Surrogate-model predictions

When ZrTe₃(001) on top of PbZrO₃(001) is calculated with ML-estimated r²SCAN+rVV10 (remark: this method failed a lab check: work of separation), the W_sep is 0.51 J/m². We ran ML-estimated r²SCAN+rVV10 on Pnnm FeAs2(101) on Imma Zn2SnO4(001) [spinel (100)] and found that its W_sep is 1.52 J/m². We ran ML-estimated r²SCAN+rVV10 on SrIn₂P₂(0001) on top of Ag₅SbS₄(110) and found that its W_sep is 1.37 J/m². We ran ML-estimated r²SCAN+rVV10 on BiF₃(010) on top of CsHgF₃(100) and found that its W_sep is 0.56 J/m². We ran ML-estimated r²SCAN+rVV10 on TaS₃(102̄) on top of ZrTe(112̄0) and found that its W_sep is 0.8 J/m². When YF₃(101) on top of trigonal La₂O₃(0001) is calculated with ML-estimated r²SCAN+rVV10, the W_sep is 1.24 J/m². When WN(101̄0) on top of orthorhombic SrZrO₃(001) is calculated with ML-estimated r²SCAN+rVV10 (remark: this method failed a lab check: work of separation), the W_sep is 1.42 J/m². We ran ML-estimated r²SCAN+rVV10 on Mo₂C(111) on top of HoMg(100) and found that its W_sep is 3.51 J/m². When Cd(101̄0) on top of PtTe(0001) is calculated with ML-estimated r²SCAN+rVV10, the W_sep is 0.75 J/m². We ran ML-estimated r²SCAN+rVV10 on Pd₂₀Te₇(011̄2) on top of ScSe(100) and found that its W_sep is 1.88 J/m². We ran ML-estimated r²SCAN+rVV10 on Nb₃Si(100) on top of WN(101̄0) and found that its W_sep is 2.79 J/m². When monoclinic MoO₂(100) on top of Sr₃V₂O₈(0001) is calculated with ML-estimated r²SCAN+rVV10 (remark: this method failed a lab check: work of separation), the W_sep is 1.17 J/m². When Mo(110) on top of Bi₂OS₂(001) is calculated with ML-estimated r²SCAN+rVV10 (remark: this method failed a lab check: work of separation), the W_sep is 2.56 J/m². We ran ML-estimated r²SCAN+rVV10 on P(010) on top of InGaO₃(0001) and found that its W_sep is 0.28 J/m². We ran ML-estimated r²SCAN+rVV10 on VNi₃(101) on top of Y₂BiO₂(103) and found that its W_sep is 2.49 J/m². When Cu₃Au(100) on top of Nb₅Ge₃(110) is calculated with ML-estimated r²SCAN+rVV10, the W_sep is 3.63 J/m². When Fm-3m Rb2S(110) on Pnna BiTaO4(010) is calculated with ML-estimated r²SCAN+rVV10, the W_sep is 0.92 J/m². When the Ga(010)/MgTiO₃(0001) interface is calculated with ML-estimated r²SCAN+rVV10 (remark: this method failed a lab check: a work of adhesion's change between two substrates), the W_sep is 0.69 J/m². When BaGeO₃(001) on top of Te₂SO₇(010) is calculated with ML-estimated r²SCAN+rVV10, the W_sep is 0.17 J/m². When Zr₅Si₃(0001) on top of YB₄(100) is calculated with ML-estimated r²SCAN+rVV10, the W_sep is 3.89 J/m². When the Rh(001)/LaInO₃(001) interface is calculated with ML-estimated r²SCAN+rVV10 (remark: this method failed a lab check: a work of adhesion's change between two substrates), the W_sep is 2.15 J/m². When Ti₂C(100) on top of CdZnTe₂(001) [zincblende (100)] is calculated with ML-estimated r²SCAN+rVV10 (remark: this method failed a lab check: work of separation), the W_sep is 1.67 J/m². We ran ML-estimated r²SCAN+rVV10 on P4/mcc NbTe4(100) on Ibam Ti6Ge5(011) and found that its W_sep is 1.89 J/m². When Fm-3m Ir(111) on Fm-3m BaS(100) is calculated with ML-estimated r²SCAN+rVV10 (remark: this method failed a lab check: work of separation), the W_sep is 1.42 J/m².